Approximate values from a learned model for real and hypothetical materials:

Calculations on Ir2SiTi (Fm-3m) with ML-DFT-r2SCAN yield a reflectance at 550 nm of 46.2 %.
Calculations on Y6Sc6Al14Co3Rh8Au3 (Amm2) with ML-DFT-r2SCAN yield a reflectance at 550 nm of 51.1 %.
With ML-DFT-r2SCAN, we obtain for LiSr3Tl (Cmcm) a reflectance at 550 nm of 55.0 %.
With ML-DFT-r2SCAN, we obtain for Ca3Y3Ni2Ir2 (Amm2) a reflectance at 550 nm of 52.4 %.
With ML-DFT-r2SCAN, we obtain for Ca2HfMg18Al7Pt (C2/m) a reflectance at 550 nm of 72.1 %.
Calculations on Ca4InTa3N8 (R-3m) with ML-DFT-r2SCAN yield a reflectance at 550 nm of 25.3 %.
With ML-DFT-r2SCAN, we obtain for Zr3NbZn2 (Cmmm) a reflectance at 550 nm of 53.7 %.
With ML-DFT-r2SCAN, we obtain for Hf6ZnP (P4/mmm) a reflectance at 550 nm of 56.1 %.
Calculations on AuPt2Cu (P4/mmm) with ML-DFT-r2SCAN yield a reflectance at 550 nm of 62.3 %.
Calculations on TeRuPt (Cm) with ML-DFT-r2SCAN yield a reflectance at 550 nm of 54.7 %.
With ML-DFT-r2SCAN, we obtain for TaRhCu (Imm2) a reflectance at 550 nm of 49.7 %.
With ML-DFT-r2SCAN, we obtain for Pd7CaP2S2 (P-4m2) a reflectance at 550 nm of 50.5 %.
With ML-DFT-r2SCAN, we obtain for HfNb2Cu (F-43m) a reflectance at 550 nm of 59.4 %.
With ML-DFT-r2SCAN, we obtain for Hf6MnAg5 (P-31m) a reflectance at 550 nm of 50.5 %.
Calculations on Zn3Ga21Sn8 (I4/mmm) with ML-DFT-r2SCAN yield a reflectance at 550 nm of 83.5 %.
With ML-DFT-r2SCAN, we obtain for Sc12In3Sn (P4/mmm) a reflectance at 550 nm of 49.6 %.
With ML-DFT-r2SCAN, we obtain for Sr2CaCu7Ni4Pt2 (P1) a reflectance at 550 nm of 55.5 %.
Calculations on Mn6C2N (Pn-3m) with ML-DFT-r2SCAN yield a reflectance at 550 nm of 49.5 %.
Calculations on Ca3Zn6In12Pd2Rh (R3m) with ML-DFT-r2SCAN yield a reflectance at 550 nm of 67.3 %.
With ML-DFT-r2SCAN, we obtain for Hg4NiBi (Immm) a reflectance at 550 nm of 63.6 %.
Calculations on Y3Al20Ge10Rh6 (Cmcm) with ML-DFT-r2SCAN yield a reflectance at 550 nm of 54.1 %.
With ML-DFT-r2SCAN, we obtain for Ru2ZnAl (Pmma) a reflectance at 550 nm of 49.5 %.
With ML-DFT-r2SCAN, we obtain for Y2NiPdC (P4/mmm) a reflectance at 550 nm of 49.1 %.
Calculations on Be3SiB2 (Pnma) with ML-DFT-r2SCAN yield a reflectance at 550 nm of 42.2 %.